Estimates, from a fitted model

Columns: ML-estimated energy gap [electron volts]; ML-estimated bulk modulus [GPa]; ML-estimated dielectric constant; ML-estimated formation enthalpy [eV/atom]; ML-estimated shear modulus [gigapascals]
NbTlS3 | 0.87 34 31.8 -0.86 18.5
RbLiLa1.6B6.4O13 | 6.05 56 7.7 -2.90 30.0
Cd0.98Hg0.02Se | 1.60 52 9.9 -0.72 15.5
Al1.95Sc0.05O3 | 8.27 240 10.6 -3.50 142
LiZr2As3O12 (R-3c) | 5.18 80 10.8 -2.35 43.1
ScAsO4 | 5.57 170 12.2 -2.58 75
ordered K4.5Na0.5Sb2S7 | 2.57 17 9.0 -0.99 8.0
KBi2Cl7 | 3.46 21 17.6 -1.29 8.5